# A fitted model's guesses for real and hypothetical materials

When amorphous 83WO3·11.7Bi2O3·5.3Li2O is calculated with ML-r²SCAN (remark: a learned potential made the glass), the static relative permittivity is 13.4.

We ran ML-HSE on amorphous Ge14Si1Te85 (remark: a learned potential made the glass) and found that its predicted band gap (tail states excluded) is 1.22 eV.

We ran ML-r²SCAN on ScFe8As25 (P-3c1) and found that its shear modulus G is 97 GPa.

We ran ML-r2SCAN+U and HSE06 on ZnNiCoF6 (P-31c) and found that its static dielectric constant κ is 6.21.